Values estimated by a neural network for possibly hypothetical materials:

At the ML-r²SCAN with HSE06 band edges level, a Zr6FeAl2/ZnS(001) stack (remark: this method failed a lab check) shows an n-SBH of 0.94 eV.
At the ML-r²SCAN with HSE06 band edges level, a V2H/6H-SiC(000-1) stack (remark: this method failed a lab check) shows an n-SBH of 0.91 eV.
At the ML-r²SCAN with HSE06 band edges level, a PdCu/CdTe(110) stack (remark: this method failed a lab check) shows an n-SBH of 0.20 eV.
At the ML-r²SCAN with HSE06 band edges level, a VIr/Ga2AsSb(001) stack (remark: this method failed a lab check) shows an n-SBH of 0.15 eV.